Within ML-r²SCAN+rVV10, C5H12AgGaO (space group P21/c) is found to have a CBM effective mass of 1.14 mₑ.
Within ML-r²SCAN+rVV10, K3TlGe2AuCl10 (space group C2/c) is found to have a CBM effective mass of 2.9 mₑ.
CsRb3Np2I8Cl4 (space group P-1) was studied in ML-r²SCAN+rVV10, without spin-orbit coupling, where its CBM effective mass equals 23.2 mₑ.
C6H14Ca3V2O6 (space group P21212) was studied in ML-r²SCAN+rVV10, where its CBM effective mass equals 15.8 mₑ.
Ca2Sn2F7 (space group P-1) was studied in ML-r²SCAN, where its CBM effective mass equals 1.19 mₑ.
Within ML-r²SCAN+U, Ag2ZnCoF6 (space group P21/c) is found to have a CBM effective mass of 0.45 mₑ.
Within ML-r²SCAN+rVV10, C12H12F4O8Zn (space group P-1) is found to have a CBM effective mass of 7.3 mₑ.
Within ML-r²SCAN+U+rVV10, GaFe3I3N4Cl9 (space group Imma) is found to have a CBM effective mass of 15.3 mₑ.
Within ML-r²SCAN, BiPO3 (space group P213) is found to have a CBM effective mass of 1.97 mₑ.
Within ML-r²SCAN+U+rVV10, RaSrGa4O8 (space group Imm2) is found to have a CBM effective mass of 0.35 mₑ.
Within ML-r²SCAN+rVV10, CsNaZnS2 (space group C2/c) is found to have a CBM effective mass of 0.29 mₑ.
K3HS (space group Pm-3m) was studied in ML-r²SCAN+rVV10, where its CBM effective mass equals 0.64 mₑ.
Ba2TeBr2 (space group P-3m1) was studied in ML-r²SCAN+rVV10, where its CBM effective mass equals 0.59 mₑ.
Within ML-r²SCAN+rVV10, KTaOCl4 (space group C2) is found to have a CBM effective mass of 2.03 mₑ.
Sr3SnO4 (space group I-43m) was studied in ML-r²SCAN, where its CBM effective mass equals 0.73 mₑ.
MgV3Cl8 (space group C2/m) was studied in ML-r²SCAN+U+rVV10, where its CBM effective mass equals 5.3 mₑ.